Properties predicted by machine learning (not simulated directly).

Calculations on a PtBi/ZnO(000-1) Schottky contact with ML-r2SCAN with HSE06 band edges (remark: this method failed a lab check) yield a φBn of 0.86 eV. With ML-r²SCAN, we obtain for amorphous Zr80B12Ni8 (remark: a learned potential made the glass) a formation energy of -0.07 eV/atom. With ML-r²SCAN, we obtain for the (110) surface of Ni2ZrO4 (space group P41) a VBM depth below vacuum of 4.89 eV. Calculations on a Na(i) center in YBiAlRhO6 (space group No. 2) with an ML model of the study of a defect (r2SCAN, against HSE06's band edges) (remark: further charges may be stable) yield a defect formation energy (DFE) with EF at the center of the band gap, under defect-favoring growth conditions of 4.85 eV. With ML-r²SCAN, we obtain for a BaTe2O5(100) slab (space group No. 133) a VBM depth below vacuum of 6.30 eV. Calculations on the (001) surface of Na2SeO4·H2O (space group P21) (from the bulk band edges) with ML-r²SCAN yield a VBM depth below vacuum of 7.21 eV. With ML-r2SCAN+rVV10, we obtain for Pm-3m TmIn3(110) on F-43m AlP(110) (remark: this method failed a lab check) a separation work of 1.36 J/m². With ML-HSE, we obtain for YAmNb2O8 (space group No. 119) a predicted energy band gap of 3.28 eV. Calculations on SrMg9Ag3 (space group No. 12) with ML-r²SCAN yield a rigidity modulus of 21.8 GPa. With ML-r²SCAN, we obtain for crystalline W3Ru in contact with amorphous Al2O3, with 4.5 O/nm² at the interface (remark: a learned potential made the glass; this method failed a lab check) an effective work function (EWF) of 4.72 eV. Calculations on Sn4Ni2O (space group Fd-3m) with ML-r²SCAN (remark: without LO-TO splitting) yield a highest optical phonon frequency at Γ of 357 cm-1. Calculations on melt-quenched amorphous Al14Hf75Se11 with ML-r²SCAN (remark: a learned potential made the glass) yield a total dielectric constant (electronic + ionic) of 17.7. With ML-r²SCAN, we obtain for Ti2CrGaGe7 (space group No. 5) a plasma energy of 2.71 eV. With ML-r²SCAN, we obtain for SnVCu4InAl (space group No. 123) a plasma energy of 3.71 eV. Calculations on cubic BaSnO3(110) covered by tetragonal Pr2O2Te(103), fit 2 with ML-r2SCAN+rVV10 (remark: this method failed a lab check) yield a separation work of 1.46 J/m². Calculations on an AgSrAsO4(11-20) slab (space group No. 173) with ML-r²SCAN yield a specific surface energy of 0.66 J/m². Calculations on elpasolite Cs2KCrF6 (T = 300 K) with ML-r2SCAN+U yield a lattice contribution to thermal conductivity in the isotopically pure limit of 1.43 W/(m K). Calculations on melt-quenched amorphous Al0.72La0.18Zr0.1O1.55 with ML-r2SCAN+rVV10 (remark: a learned potential made the glass) yield an elastic modulus of 124 GPa. With ML-r2SCAN+rVV10 with HSE06 band edges, we obtain for trigonal Pd3P2S8(0001)/tetragonal Ca2ZnN2(001) a VBO (Pd3P2S8 relative to Ca2ZnN2) of -1.70 eV. With ML-r2SCAN+rVV10, we obtain for Cu3Bi2Sb2 (space group C2/m) a plasma energy of 4.93 eV. Calculations on I41/amd Sn(100) on Pm-3m LuTl(110) with ML-r2SCAN+rVV10 (remark: this method failed a lab check) yield a separation work of 1.57 J/m². Calculations on a SrTi0.5Hf0.5O3/LaScO3 heterostructure, (001) orientation, at the in-plane lattice constant of KTaO3 with an ML model of a dielectric-dependent hybrid + SOC (remark: this method failed a lab check) yield a CBO (LaScO3 relative to SrHf0.5Ti0.5O3) of 1.69 eV. Calculations on an OsAs2(010) slab (space group No. 58) (from the bulk band edges) with ML-HSE yield a VBM depth below vacuum of 5.89 eV. Calculations on cubic KH(110)/cubic ZnSe(110) with ML-r2SCAN+rVV10 with HSE06 band edges yield a VBO (KH relative to ZnSe) of -1.48 eV.